{"compound": "WSSe monolayer (S side down) contacted by Ca₂N", "method": "ML-r²SCAN+rVV10", "unrelaxed work of adhesion [J/m2]": 1.66}
{"compound": "Rh₂GeP", "space_group": "#14", "method": "ML-DFT-r2SCAN", "bulk modulus B [GPa]": 188}
{"compound": "Ta₄GaAs₃O₁₆", "space_group": "#14", "method": "ML-DFT-r2SCAN", "isotopically pure average lattice thermal conductivity at room temperature (r2SCAN, BTE) [W/(m K)]": 3.3}
{"compound": "AgZn₂GaAl", "space_group": "#160", "method": "ML-DFT-r2SCAN", "bulk modulus B [GPa]": 84}
{"compound": "ScGe(001) (Cmcm) on top of BaAgSb(0001) (P6₃/mmc), lattice match 2", "method": "ML-r²SCAN+rVV10 with HSE06 band edges", "remark": "this method failed a lab check", "electron Schottky barrier [eV]": 0.68}
{"compound": "TlPb2LuS4", "space_group": "Cmmm", "system": "(100) surface", "method": "ML-DFT-r2SCAN", "surface energy γ [J/m2]": 0.26}
{"compound": "K₃Rb₃Ca₄Np₂O₁₂", "space_group": "#12", "method": "ML-DFT-r2SCAN", "effective mass (holes) [m₀]": 29.5}
{"compound": "Cr₃GeC", "space_group": "#113", "system": "neutral C monovacancy, μ_C at the C-rich limit", "method": "ML-DFT-PBEsol", "defect formation energy [eV]": 1.08}